Estimates from a network trained on simulations for possibly hypothetical materials (not simulated directly).

| crystal | symmetry | system | theory | remark | result |
|---|---|---|---|---|---|
| WZr₂N₄ | No. 176 | neutral V_N defect, nitrogen chemical potential at its upper limit | ML-r2SCAN | - | ΔEf 2.85 eV |
| amorphous Ti81W11Fe8 oxide | - | - | ML-r²SCAN with HSE06's shift | a learned potential made the glass; this method failed a lab check | predicted E_Tauc 3.92 eV |